Learned estimates of DFT results for real and hypothetical materials (not calculations):

With ML-r2SCAN, we obtain for Ca₅Mg₄Zn₄ (I4/m, no. 87) an interband ε2 (2 eV) of 10.0.